Surrogate-model predictions

ML-predicted HSE06 predicts that a complex of substitutional F on the O site and a single La atom replacing Ge at nearest-neighbour separation in alpha-quartz GeO2 has a binding energy for all-neutral constituents of 4.92 eV.

ML-estimated HSE06 gives the nearest-neighbour configuration of interstitial O and a single I atom replacing N in wurtzite GaN a binding energy (attraction positive) for I_N(+2) + O_i(0) → I_N–O_i(+2) of 0.06 eV.

ML-estimated HSE06 predicts that scandium substituting for zirconium next to an extra, interstitial copper atom in monoclinic ZrO2 in P21/c has a neutral binding energy of 4.6 eV.

surrogate HSE06 predicts that K substituting for Si paired with the Li interstitial at nearest-neighbour distance in diamond cubic Si in Fd-3m has a binding energy in the neutral charge state of 1.55 eV.